At the ML-r²SCAN level, HgMnIr2 (P4/mmm) shows a largest spin moment within a sphere of 3.56 μB.

At the ML-r2SCAN+U level, PbCuAs2O7 (P21/c) shows a largest spin moment within a sphere of 0.71 μB.

According to ML-r²SCAN, CaFe2O4-type BaGd2O4 has a largest spin moment within a sphere of 6.92 μB.

According to ML-r²SCAN, Zr3Zn3Fe2CoPt4 (I4mm) has a largest spin moment within a sphere of 2.73 μB.

At the ML-r²SCAN level, VNiGa (Imma) shows a largest spin moment within a sphere of 1.64 μB.

According to ML-r²SCAN, GaV4N2Se (R-3m) has a largest spin moment within a sphere of 1.37 μB.

According to ML-r²SCAN, U3NbCr2B12 (Pbam) has a largest spin moment within a sphere of 1.52 μB.

At the ML-r²SCAN level, Ni2Sn (Pnma) shows a largest spin moment within a sphere of 0.29 μB.

According to ML-r²SCAN, Mn3Be6Sb2P4 (R3c) has a largest spin moment within a sphere of 3.27 μB.

According to ML-r2SCAN+U, Pt8Fe2Ru2O13 (C2/m) has a largest spin moment within a sphere of 3.83 μB.

At the ML-r2SCAN+U level, BaYRu2O8 (P-1) shows a largest spin moment within a sphere of 1.04 μB.

At the ML-r²SCAN level, La10Co2Ag2Pd3 (P3m1) shows a largest spin moment within a sphere of 0.35 μB.